Machine-learning estimates, not calculations

Calculations on potassium fluoride (100) (Fm-3m) covered by Ir₂Si(001) (Pnma) with estimated r²SCAN+rVV10 (remark: this method failed a lab check: work of separation) yield a work of separation (WoS) of 0.44 J m-2.
Calculations on silver(100) (Fm-3m) covered by Gd₂BiO₂(001) (I4/mmm) with estimated r²SCAN+rVV10 yield a work of separation (WoS) of 2.07 J m-2.